# A fitted model's guesses for possibly hypothetical materials

ML-r2SCAN run on monoclinic Ac3YO6 (P2_1/m), calculated at 300 K finished: κL (isotopically pure) = 2.99 W/(m·K)
ML-r2SCAN run on rhombohedral Ca3TeS3O3 (R32), calculated at 300 K finished: κL (isotopically pure) = 1.52 W/(m·K)
ML-r2SCAN run on monoclinic C6H8N4S (C2/c) finished: average lattice thermal conductivity κL at room temperature without isotope scattering (Boltzmann transport equation, r2SCAN) = 1.59 W/(m·K)
ML-r2SCAN run on monoclinic HgGa12Cd2Ba3O24 (C2/m) finished: average lattice thermal conductivity κL at room temperature without isotope scattering (Boltzmann transport equation, r2SCAN) = 2.00 W/(m·K)
ML-r2SCAN run on cubic Sr6Gd3Te2OsO18 (Fm-3m), calculated at 300 K finished: κL (isotopically pure) = 2.07 W/(m·K)
ML-r2SCAN run on orthorhombic Ba4CdSe4S (Imm2), calculated at 300 K finished: κL (isotopically pure) = 2.53 W/(m·K)
ML-r2SCAN+rVV10 run on KFeSe2 (C2/c), temperature: 300 finished: average lattice thermal conductivity κL at room temperature without isotope scattering (Boltzmann transport equation, r2SCAN) = 1.22 W/(m·K)
ML-r2SCAN+U run on Gd(OH)2Cl (P21/m), at 300 K finished: κL (isotopically pure) = 4.2 W/(m·K)